Estimates only: a machine-learned model predicted what each named method would give, and no value below is a calculation or measurement. Some random noise has been added.

ML-estimated HSE06 | a complex of one vacancy and one Bi and three Al on adjoining lattice sites in diamond-cubic Ge (Fd-3m, No. 227) | vacancy-dopant cluster binding energy (amount by which the neutral cluster lies below all its isolated neutral parts) | about 3.23 eV
Q: What is the ML-estimated HSE06 pairing energy (energy released on pairing) for neutral defects for a vacancy of Ge next to S on Ge's site in zinc-blende SiGe (F-43m, an ordered alloy)? A: 2.6 eV.
For the E_bind (> 0 is attractive) for neutral pair from neutral constituents of Y at a substitutional site adjacent to Br at a substitutional site (YGe–BrGe) in α-Ge, ML-estimated HSE06 yields about 3.24 eV.
Entry for the Au–Sb complex (Au_{Ge}–Sb_{Si}) in zinc-blende Si0.5Ge0.5 (ordered arrangement of the alloy atoms): ML-estimated HSE06 E_bind (isolated defects minus complex) for neutral pair from neutral constituents = about 0.8 eV.
The binding energy of the complex (energy cost of separating the pair) for neutral defects for Be on Si's site next to Fe on Si's site in diamond cubic Si (Fd-3m), according to ML-estimated HSE06, is 0.44 eV.
This section concerns a complex of Sn on a lattice site and Mn on a lattice site in diamond-cubic germanium, whose binding energy E<sub>b</sub> (energy cost of separating the pair) for neutral pair from neutral constituents in ML-estimated HSE06 is 0.2 eV.
Note on a pair made of a Ru substitutional and a Ga substitutional in diamond cubic Si (Fd3̄m): pair binding energy (neutral pair from neutral constituents, isolated defects minus complex) with ML-estimated HSE06 is about 0.2 eV.
Based on ML-estimated HSE06, the interstitial-to-cluster binding energy for one B atom in an interstitial position trapped by a vacant site bordered by two Ge in substitutional positions in diamond cubic silicon (Fd-3m, #227) (remark: all defects neutral) is estimated at 6.92 eV.
The value we adopt for the ML-estimated HSE06 attachment energy (one extra neutral interstitial joining a neutral cluster, positive if bound) of one vanadium atom in an interstitial position trapped by a cluster of two Ga substituted next to a vacancy in Si-I is 2.7 eV.
For reference, the ML-estimated HSE06 pair binding energy (energy cost of separating the pair) for neutral pair from neutral constituents for As on Ge's site next to P on Ge's site in diamond-cubic Ge (Fd-3m) is 0.5 eV.
Next is the chromium–silver complex (Cr_i–Ag_Si) in elemental silicon-I, where ML-estimated HSE06 puts the pair binding energy (neutral defects, energy cost of separating the pair) at about 2.17 eV.
This section concerns a substitutional S impurity adjacent to a Pt interstitial in Si-I, whose association energy for neutral pair from neutral constituents (> 0 is attractive) in ML-estimated HSE06 is 1.2 eV.
